junction between Si$_{0.0625}$As$_{0.84375}$Sn$_{0.09375}$ and SiGe (Ge content 62.5%), (001) orientation, at the in-plane lattice constant of GaAs; ML-HSE06+SOC (remark: this method failed a lab check); valence band offset ΔE$_{v}$ (positive if lower in the second layer) -0.26 eV
In0.3125Ga0.6875As0.1875Sb0.8125/InP on GaAs(110); ML-HSE06+SOC (remark: this method failed a lab check); valence band offset ΔE$_{v}$ (positive if lower in the second layer) 1.35 eV
AlN/In0.375Al0.5625Ga0.0625N on GaN(0001); ML-HSE06+SOC (remark: this method failed a lab check); valence band offset ΔE$_{v}$ (positive if lower in the second layer) -0.63 eV
junction between InAs and InGaP (In content 31.25%), (110) orientation, at the in-plane lattice constant of Ge; ML-HSE06+SOC (remark: this method failed a lab check); valence band offset ΔE$_{v}$ (positive if lower in the second layer) 0.85 eV
junction between InAlP (In content 31.25%) and MgSTe (Te content 37.5%), (001) orientation, at the in-plane lattice constant of GaP; ML-HSE06+SOC (remark: this method failed a lab check); valence band offset ΔE$_{v}$ (positive if lower in the second layer) -0.15 eV
junction between Zn$_{0.75}$Cd$_{0.25}$S$_{0.5}$Te$_{0.5}$ and HgZnS (Hg content 12.5%), (001) orientation, at the in-plane lattice constant of AlAs; ML-HSE06+SOC (remark: this method failed a lab check); valence band offset ΔE$_{v}$ (positive if lower in the second layer) 0.91 eV
Zn0.875Cd0.125Se/In0.375Al0.625P on Zn0.875Cd0.125Se(001); ML-HSE06+SOC (remark: this method failed a lab check); valence band offset ΔE$_{v}$ (positive if lower in the second layer) -0.16 eV
junction between SiGe (Ge content 3.125%) and SiGe (Ge content 25%), (110) orientation, at the in-plane lattice constant of ZnSe; ML-HSE06+SOC (remark: this method failed a lab check); valence band offset ΔE$_{v}$ (positive if lower in the second layer) -0.11 eV
GaAs0.3125Sb0.6875/In0.8125Ga0.1875As0.75Sb0.25 on GaSb(001); ML-HSE06+SOC (remark: this method failed a lab check); valence band offset ΔE$_{v}$ (positive if lower in the second layer) 0.29 eV
junction between ZnTe and GaP, (001) orientation, at the in-plane lattice constant of GaAs; ML-HSE06+SOC (remark: this method failed a lab check); valence band offset ΔE$_{v}$ (positive if lower in the second layer) 0.63 eV
junction between MgSSe (Se content 68.75%) and InAsP (P content 93.75%), (110) orientation, at the in-plane lattice constant of GaP; ML-HSE06+SOC (remark: this method failed a lab check); valence band offset ΔE$_{v}$ (positive if lower in the second layer) -1.66 eV
junction between GaPSb (Sb content 31.25%) and ZnS$_{0.5625}$Se$_{0.1875}$Te$_{0.25}$, (110) orientation, at the in-plane lattice constant of GaAs; ML-HSE06+SOC (remark: this method failed a lab check); valence band offset ΔE$_{v}$ (positive if lower in the second layer) 0.88 eV